These calculated values have been blurred a little, so none is exact

{"compound": "beta-Ga2O3", "space_group": "C2/m", "system": "S_O-V_O pair", "method": "approximate HSE06", "binding energy of the neutral pair [eV]": 0.34}
{"compound": "zinc-blende SiGe", "system": "first-neighbour pair formed by a vacant Si site and a vacant Si site, an ordered alloy", "method": "approximate HSE06", "remark": "v_Si–v_Si(+1) can rearrange into a lower defect; v_Si–v_Si can rearrange into a lower defect", "binding energy for v_Si(0) + v_Si(+1) → v_Si–v_Si(+1) [eV]": 1.29}
{"compound": "2H-MoS2", "space_group": "P63/mmc", "system": "nearest-neighbour configuration of N substituting for S and Se on the S sublattice", "method": "approximate HSE06", "remark": "N_S–Se_S(-1) has its parts in two layers", "binding energy at E_F = mid-gap [eV]": 0.09}
{"compound": "Pt", "space_group": "Fm-3m", "system": "vacancy-mediated Cr_Pt (V_Pt partner), fcc", "method": "approximate r2SCAN", "remark": "In r2SCAN the guest polarises the host, so that the supercell has 14 Bohr magnetons at the lowest form, and 8 at the saddle", "energy barrier for diffusion (excluding formation) (in all three dimensions) [eV]": 1.55}
{"compound": "HfZrO4", "space_group": "Pc", "system": "Ti at a site normally held by Hf adjacent to one Y atom in place of a host Hf atom, an ordered alloy", "method": "approximate HSE06", "0/-1 charge-state transition energy above the VBM [eV]": 0.98}
{"compound": "4H-SiC", "space_group": "P63mc", "system": "complex of P substituting for C and a vacant C site at nearest-neighbour separation", "method": "approximate HSE06", "binding energy at E_F = the valence band's top [eV]": -0.71}
{"compound": "ZnS", "system": "As interstitial [-1], zinc-blende", "method": "approximate r2SCAN", "migration barrier (in all three dimensions) [eV]": 0.43}
{"compound": "alpha-quartz SiO2", "system": "vacancy on the O sublattice and a single N atom replacing O side by side", "method": "approximate HSE06", "remark": "N_O–v_O(+1) has rearranged away from the named sites; N_O–v_O(0) has rearranged away from the named sites", "+1/0 transition level relative to the CBM (downward) [eV]": 3.69}
{"compound": "Sc2O3", "space_group": "Ia-3", "system": "Cl migration by the vacancy mechanism, bixbyite, on O's site, paired with a vacancy of O, charge +3", "method": "approximate HSE06", "migration energy (in all three dimensions) [eV]": 2.11}
{"compound": "HfO2", "space_group": "P21/c", "system": "K on interstitial sites in the +1 charge state, monoclinic", "method": "approximate r2SCAN", "diffusion barrier (along [0 1 0]) [eV]": 2.15}
{"compound": "anatase TiO2", "system": "O vacancy paired with interstitial H", "method": "approximate HSE06", "binding energy (Fermi level at mid-gap) [eV]": -0.21}
{"compound": "rutile SnO2", "system": "F substituting for O paired with Sb occupying one Sn site at nearest-neighbour distance", "method": "approximate HSE06", "fixed-charge binding energy for F_O(+1) + Sb_Sn(+1) → F_O–Sb_Sn(+2) [eV]": -0.48}
{"compound": "wurtzite BeO", "space_group": "P63mc", "system": "nearest-neighbour configuration of the Be vacancy and F substituting for O", "method": "approximate HSE06", "energy of the +1/0 transition above the valence band top [eV]": 0.6}
{"compound": "hexagonal La2O3", "system": "Ge-on-La substitution in the first coordination shell of Zr on the La sublattice", "method": "approximate HSE06", "remark": "the host may rearrange around Ge_La–Zr_La(+3)", "position of the +3/+2 level above the VBM [eV]": 0.36}
{"compound": "β-Si3N4", "space_group": "P63/m", "system": "Ge on Si's site next to a vacancy of Si", "method": "approximate HSE06", "remark": "Ge_Si–v_Si can rearrange into a lower defect; v_Si can rearrange into a lower defect", "binding energy of the -1 complex [eV]": -0.02}
{"compound": "fluorite CaF2", "system": "Y_Ca-H_i complex", "method": "approximate HSE06", "remark": "the host may rearrange around Y_Ca–H_i(-1)", "transition level below conduction band (0/-1) [eV]": 0.25}
{"compound": "Cu", "space_group": "Fm-3m", "system": "N migration by the interstitial mechanism, fcc", "method": "approximate r2SCAN", "migration energy (in all three dimensions) [eV]": 1.23}
{"compound": "GeO2", "space_group": "P42/mnm", "system": "-4 state of Ge-site Hf with an adjacent Ge vacancy, rutile", "method": "approximate r2SCAN", "migration enthalpy (along [1 1 0]) [eV]": 3.25}
{"compound": "zircon-type ZrSiO4", "system": "substitutional P on the Si site and substitutional F on the O site on neighbouring sites", "method": "approximate HSE06", "remark": "some electrons of F_O–P_Si(-4) may be the host's own; the host may rearrange around F_O(-1); some electrons of P_Si(-3) may be the host's own", "equilibrium binding energy at the host's own trapped electron's level [eV]": 1.57}
{"compound": "Y3Al5O12", "space_group": "Ia-3d", "system": "interstitial As atoms [-1], garnet", "method": "approximate HSE06", "remark": "In r2SCAN a form with the displaced host atom further from the guest, or the host further rearranged, lies up to 0.4 eV below the lowest compact form; The lowest form's or the saddle's largest moves, in the smaller cell and then in HSE06, add up to over 0.8 Å, so HSE06's value is less sure", "long-range migration barrier (in all three dimensions) [eV]": 0.55}
{"compound": "cubic Y2O3", "system": "Ge on Y's site next to Ge on Y's site", "method": "approximate HSE06", "remark": "some electrons of Ge_Y–Ge_Y(-4) may be the host's own; the host may rearrange around Ge_Y–Ge_Y(-4)", "energy of the -2/-4 transition above the valence band top [eV]": 5.39}
{"compound": "crystalline InGaZnO4, with Ga and Zn ordered in rows", "system": "Zn substituting for Ga beside Zn in place of one Ga atom", "method": "approximate HSE06", "ε(-1/-2) referenced to the valence band edge [eV]": 1.03}
{"compound": "zinc-blende CdTe", "space_group": "F-43m", "system": "As-on-Te substitution next to substitutional P on the Te site", "method": "approximate HSE06", "remark": "a lower state of As_Te–P_Te(+1) may be missing", "+2/+1 charge-state transition energy above the VBM [eV]": 0.48}
{"compound": "bixbyite In2O3", "system": "Ti substituting for In beside Hf on the In site", "method": "approximate HSE06", "binding energy with pair and constituents neutral [eV]": -0.29}
{"compound": "rock-salt MgO", "system": "nitrogen on the oxygen site next to a hydrogen atom at an interstitial site", "method": "approximate HSE06", "binding energy of the complex formed via N_O(-1) + H_i(-1) → N_O–H_i(-2) [eV]": -0.43}
{"compound": "diamond", "system": "Sn_C-C_i complex", "method": "approximate HSE06", "remark": "Sn_C–C_i(+1) may not be converged", "fixed-charge binding energy (q = +1) [eV]": 2.41}
{"compound": "α-Al2O3", "space_group": "R-3c", "system": "single C atom replacing Al and Zr occupying one Al site side by side", "method": "approximate HSE06", "remark": "C_Al–Zr_Al(-4) has rearranged away from the named sites; the host may rearrange around C_Al–Zr_Al(-4); the host may rearrange around C_Al(-3)", "binding energy evaluated at the conduction band's bottom [eV]": 4.19}
{"compound": "monoclinic ZrO2", "system": "Ca replacing a Zr atom paired with a Ta_Zr substitution", "method": "approximate HSE06", "remark": "the host may rearrange around Ca_Zr(0)", "binding energy, neutral complex from neutral partners [eV]": 3.51}
{"compound": "wurtzite AlN", "system": "Hf on Al's site next to interstitial H", "method": "approximate HSE06", "pair binding energy (Hf_Al(+1) + H_i(+1) → Hf_Al–H_i(+2)) [eV]": -0.32}
{"compound": "tetragonal SrTiO3", "system": "nearest-neighbor pair of a Ti vacancy and a La atom occupying a Sr site", "method": "approximate HSE06", "remark": "sensitive to the host's soft mode; the perfect host can distort, which the reference lacks; La_Sr–v_Ti can rearrange into a lower defect; v_Ti can rearrange into a lower defect", "binding energy of the complex formed via La_Sr(+1) + v_Ti(-4) → La_Sr–v_Ti(-3) [eV]": 0.28}
{"compound": "GaP", "space_group": "F-43m", "system": "tin hopping via vacancies, zinc-blende, on Ga's site, paired with a vacancy of Ga, charge -2", "method": "approximate r2SCAN", "migration barrier (in all three dimensions) [eV]": 2.51}
{"compound": "silicon", "system": "Au on Si's site next to interstitial O", "method": "approximate HSE06", "0/-1 charge-state transition energy above the VBM [eV]": 0.9}